Approximate values from a learned model for known or invented materials (not calculations)

Within ML-r2SCAN+U, VCuSi₄AuO₁₁ [P-1, triclinic] is found to have a shear modulus of 28.1 GPa.